Surrogate-model predictions

* diamond cubic silicon [Fd-3m], Mn–N defect pair (Mn_{Si}–N_{Si}): estimated HSE06 binding energy (positive if they attract) (Fermi level at the valence band's top) 0.79 eV
* 3C-silicon carbide, As–Na defect pair (As_{Si}–Na_{i}): ML-predicted HSE06 binding energy (positive if they attract) (As_Si(+1) + Na_i(+1) → As_Si–Na_i(+2)) -0.48 eV
* θ-Al2O3 [C2/m], Hf on Al's site next to Sc on Al's site: surrogate HSE06 binding energy (positive if they attract) (Hf_Al(-1) + Sc_Al(0) → Hf_Al–Sc_Al(-1)) 0.61 eV
* monoclinic HfO2 [P21/c], Lu on Hf's site next to interstitial O: ML-estimated HSE06 binding energy (positive if they attract) (between neutral defects) 1.04 eV
* zincite (zinc(II) oxide), Sn–Zn defect pair (Sn_{Zn}–Zn_{i}): ML-predicted HSE06 binding energy (positive if they attract) (between neutral defects) 0.05 eV
* wurtzite AlN [P63mc], Lu on Al's site next to a vacancy of Al: surrogate HSE06 binding energy (positive if they attract) (Lu_Al(0) + v_Al(-3) → Lu_Al–v_Al(-3)) 0.59 eV